At the ML-r2SCAN+rVV10 level, HgGaAsCl₂ (Fddd, orthorhombic) (at 300 K) shows a frequency below which heat is carried (90%) of 120 cm-1.

At the ML-DFT (r2SCAN) level, Tb₄Co₃Ge₂Rh₃ (R3̄m, rhombohedral) shows a wavelength (dip in reflectance) of 514 nm.

At the ML-DFT (r2SCAN) level, Hf₃ZrBeBiN₃ (P3̄m1, trigonal) shows a net moment of 0.00 μB/atom.

At the ML-DFT (r2SCAN) level, GdTh₅Ta₁₀Sb₂ (P1, triclinic) shows a magnetisation of 0.11 T.

At the ML-DFT (r2SCAN) level, barium digermanide (Pnma, orthorhombic) shows a net moment of 0.00 μB/atom.

At the ML-r2SCAN+rVV10 level, FrGaPo₂ (R3̄m, rhombohedral) shows a hole mass (in the ab plane) of 0.5 m_e.

According to ML-DFT (r2SCAN), ScPNi₂ (P4/mmm, tetragonal) has a highest plasma frequency of 4.9 eV.

According to ML-r2SCAN+rVV10 with HSE06 band edges, a substitutional Tm impurity at the Tb site in KTbSe₂ (R3̄m, rhombohedral) (in the growth that favours it most) (remark: further charges may be stable) has a formation energy with Fermi level at valence band top (charge 0) of 0.0 eV.